Neural-network predictions for known or invented materials:

We ran ML-r2SCAN+rVV10 on the Mo_W + W_Mo antisite pair in ordered W₀.₅Mo₀.₅Se₂ [P-6m2] (charge: 0) and found that its defect formation energy E_form of a closely spaced antisite pair is 0.0 eV.
We ran ML-r2SCAN on the (10-1) surface of strontium superoxide [P-1] and found that its E_vac − E_VBM is 5.0 eV.
When a neutral Ga vacancy in SrGaBi2 [Cccm] (Ga-rich) is calculated with ML-r2SCAN+rVV10, the E_form is 0.2 eV.
We ran ML-HSE06 on C₆HN₂OS₄ [Fdd2] and found that its estimated band gap is 0.7 eV.
We ran ML-r2SCAN on Co6 Cu1 [R-3m] and found that its E_form is 0.1 eV per atom.
When Pt₃Bi/ZrO₂ is calculated with ML-r2SCAN (remark: a learned potential made the glass), the work of separation W_sep without relaxation is 0.5 J/m².
When Co1 F6 Ir1 [R-3] is calculated with ML-r2SCAN+U and HSE06, the high-frequency dielectric constant is 2.9.
We ran ML-PBEsol+SOC on Co7 Ge6 Zr4 [Im-3m] and found that its ρ(300 K) is 103 micro-ohm cm.
We ran ML-r2SCAN+rVV10 on the Al (001)/VC (001) interface (remark: this method failed a lab check) and found that its ideal work of separation (W_sep) is 1.9 J/m².
When Br5 I1 Sr3 [Cmmm] is calculated with ML-r2SCAN+rVV10, the bulk modulus is 21 GPa.
We ran ML-r2SCAN+U on a neutral O-site vacancy (VO) in Fe1 Ga1 Mg1 O4 [P4₁22] (oxygen chemical potential at its upper limit) and found that its E_form is 5.0 eV.
When O3 Sc4 Si1 [P6₃/mmc] is calculated with ML-r2SCAN, the ρ(300 K) is 56 micro-ohm cm.